The following values are all machine-learning estimates of the named functional's results, rather than calculations or measurements. Some random noise has been added.

For a system consisting of a dopant-vacancy complex of composition N3BeV in silicon-I, the estimated DFT-HSE06 vacancy-dopant cluster binding energy (amount by which the neutral cluster lies below all its isolated neutral parts) is about 9.06 eV.
The estimated DFT-HSE06 data give the binding energy of the added interstitial for a dopant-vacancy complex of composition Se4V in diamond cubic Si (Fd-3m) after capturing the Ag interstitial (remark: all defects neutral) as 1.8 eV.
Applied to Ge containing an extra Ag atom between lattice sites attached to the dopant-decorated vacancy S3V, estimated DFT-HSE06 gives the trapping energy (energy released when the neutral cluster binds one more neutral interstitial) as 2.7 eV.
For Fe on Ge's site next to O on Ge's site in diamond-cubic Ge (Fd-3m), the binding energy (positive if they attract) (between neutral defects) at the estimated DFT-HSE06 level of theory is 1.34 eV.
System: a cluster of two N and one Si substituted next to a vacancy in α-Ge (remark: all defects neutral); functional: estimated DFT-HSE06; total cluster binding energy: 3.60 eV.
Estimated DFT-HSE06 predicts the binding energy (neutral pair from neutral constituents, positive if bound) for Fe on Si's site next to interstitial N in zinc-blende SiGe (F-43m, an ordered alloy) to be 1.4 eV.
For the (Y(Ge) + S(i)) complex in Ge, we find the estimated DFT-HSE06 binding energy (positive if they attract) (between neutral defects) to be about 1.8 eV.
In the case of the S3SbV complex in diamond cubic Si (Fd-3m), the total neutral-cluster binding energy from estimated DFT-HSE06 is 10.16 eV.
In estimated DFT-HSE06, the interstitial trapping energy associated with the defect in Ge made by adding interstitial Zr to the C4V cluster (remark: all defects neutral) is about 6.35 eV.
With exchange and correlation described by estimated DFT-HSE06, the attachment energy (one extra neutral interstitial joining a neutral cluster, positive if bound) for the Ta_i defect bound to a single Sn4V defect in α-Ge is about 2.34 eV.
With exchange and correlation described by estimated DFT-HSE06, the pairing energy (positive means attraction) for neutral pair from neutral constituents for the N(Si)–Pd(Si) pair in diamond cubic silicon is 2.3 eV.
The estimated DFT-HSE06 number for the cumulative binding energy of a dopant-vacancy complex of composition Ga2V in diamond-cubic Ge (Fd-3m) (remark: all defects neutral) is 1.0 eV.
